Predictions of a model fitted to DFT for materials that may not exist (not first-principles results).

Crystal & Symmetry & System & Method & Remark & Result \\
\hline
Na2VO(NbO4)2 & P2_12_12_1, No. 19 & - & ML-hybrid DFT (HSE06) & - & estimated band-gap energy 2.60 eV \\
CsSnF3 & R3m, No. 160 & for T = 300 K & ML-DFT (r2SCAN) & - & lattice contribution to thermal conductivity in the isotopically pure limit 0.74 W/(m·K) \\
W5Si3/Si(110) contact, with Te segregated at the interface & - & - & ML-r2SCAN with HSE06 band edges & this method failed a lab check & electron Schottky barrier 0.30 eV \\
RbCuTe & Pmn2_1, No. 31 & - & ML-DFT (r2SCAN) & - & average LTC at 300 K excluding isotope scattering, from r2SCAN Boltzmann transport calculations 0.75 W/(m·K) \\